These calculated values have been blurred a little, so none is exact

sinoite (Si₂N₂O), vacancy-H pair (V_Si–Hᵢ) by approximate DFT-HSE06 (remark: v_Si–H_i(-3) may not be converged) => transition level above valence band (-2/-3) 3.5 eV
rutile GeO₂ (P4₂/mnm), Ga-Ga pair (Ga_Ge–Ga_Ge) by approximate DFT-HSE06 => binding energy (positive if they attract) (between neutral defects) -0.04 eV
corundum (Al₂O₃), Si-Ti pair (Si_Al–Ti_Al) by approximate DFT-HSE06 => transition level below conduction band (+1/0) 2.17 eV
monoclinic HfO₂ (P2₁/c), Ca-Li pair (Ca_Hf–Liᵢ) by approximate DFT-HSE06 (remark: at or just beyond a band edge in HSE06) => transition level above valence band (-1/-2) 5.32 eV